a-(Si$_{0.9}$Hf$_{0.1}$)O$_2$
functional: ML-r²SCAN with HSE06's shift
remark: a learned potential made the glass; this method failed a lab check
estimated Tauc gap: 6.7 eV

interface between YS and Si(001), with Au segregation
functional: ML-r²SCAN with HSE06 band edges
remark: this method failed a lab check
electron Schottky barrier: 0.5 eV

amorphous germanium-silicon-arsenic-selenium (22 at.% Ge, 14 at.% Si, 30 at.% As and 34 at.% Se)
functional: ML-HSE
remark: a learned potential made the glass
estimated E$_g$ (without band tails): 1.9 eV

BL ZrTe$_3$
functional: ML-r²SCAN+rVV10
remark: this method failed a lab check
work of separation W$_{sep}$: 0.38 J m-2

Pt(001) on HfGeO4(001) (scheelite structure)
functional: ML-r²SCAN+rVV10 with HSE06 band edges
electron Schottky barrier: 2.5 eV

a-HfO$_2$–crystalline Ti$_3$CdC$_4$ interface, interfacial oxygen 7 nm⁻²
functional: ML-r²SCAN
remark: a learned potential made the glass
rigid work of separation: 3.3 J m-2

cubic Gd$_2$Ti$_2$O$_7$(110) grown on tetragonal Hf$_3$Si$_2$(100)
functional: ML-r²SCAN+rVV10
remark: this method failed a lab check
W$_{sep}$: 2.1 J m-2

amorphous SiO$_2$–HfO$_2$ dielectric stack incorporating a layer of Be–U–O with cation fractions of 75% Be and 25% U
functional: ML-r²SCAN
remark: a learned potential made the glass; this method failed a lab check; the HfO2 is largely crystalline
ΔVt: 0.04 V

Ca3Si2As4 (C2/c), C on As's site
functional: ML-r²SCAN+rVV10 with HSE06 band edges
remark: further charges may be stable
E(-/0) - E$_{VBM}$: 0.1 eV

Tl(0001)/1L PbI$_2$ junction
functional: ML-r²SCAN+rVV10
unrelaxed W$_{sep}$: 0.3 J m-2

a-Si$_{14.9}$Ta$_{9.9}$Sc$_{8.3}$O$_{66.9}$
functional: ML-HSE
remark: a learned potential made the glass
estimated band gap including tail states: 5.2 eV

junction between β-Al$_{0.75}$In$_{0.25}$GaO$_3$ and β-Al$_{0.75}$Ga$_{1.25}$O$_3$ (substrate: β-Al$_{0.25}$Ga$_{1.75}$O$_3$(010))
functional: an ML model of a dielectric-dependent hybrid+SOC
remark: this method failed a lab check
conduction band discontinuity ΔE$_c$ (positive if higher in the second layer): 0.3 eV

VPdGa$_6$ intermetallic (P4/mmm)
functional: ML-r²SCAN
shear modulus: 45 GPa

C$_3$H$_5$ClN$_2$O (P2$_1$/c)
functional: ML-r²SCAN+rVV10
shear modulus: 7 GPa

a-P$_{14.9}$Hf$_{11.4}$Al$_{5.4}$O$_{68.3}$
functional: ML-r²SCAN
remark: a learned potential made the glass
static dielectric constant: 8

Hf$_{15}$Ni$_3$Ru$_{16}$PtW$_5$ (Fmmm)
functional: ML-r²SCAN
plasma frequency: 2.8 eV

Al$_6$Bi$_2$N (aluminum bismuth nitride) (C2/m), (20$\bar{1}$) face
functional: ML-r²SCAN
vacuum work function: 4.1 eV

F-43m GaSb(100) on Pnma BaH2(100)
functional: ML-r²SCAN+rVV10 with HSE06 band edges
valence band discontinuity ΔE$_v$ (positive if higher in the film): 2.4 eV

AgIn$_5$S$_8$ (silver indium sulfide) (P4$_3$32), $\mathrm{Na_{i}}$
functional: an ML model of the study of a defect (r²SCAN, against HSE06's band edges)
remark: further charges may be stable
formation energy of the defect with the Fermi level at mid-gap, under growth conditions that favour it: 0.1 eV

CrPd3 (Pm-3m)
functional: ML-r²SCAN
shear modulus: 59 GPa

CsFeSe$_2$ (cesium iron selenide) (I$\bar{4}$m2), (001) face
functional: ML-r²SCAN+rVV10
ionization potential: 2.2 eV

a-Sn$_{15.5}$Ba$_{13.6}$Ti$_{8.7}$O$_{62.1}$
functional: ML-r²SCAN+rVV10
remark: a learned potential made the glass
formation energy relative to the pure elements: -2.6 eV/atom

junction between In$_{0.5625}$Ga$_{0.4375}$As and GaSb (substrate: GaP(001))
functional: ML-HSE06+SOC
remark: this method failed a lab check
conduction band discontinuity ΔE$_c$ (positive if higher in the second layer): 0.2 eV

C$_{16}$H$_{19}$NO$_4$ (P2$_1$), (100) face, from the bulk band edges
functional: ML-r²SCAN
ionization potential: 5.4 eV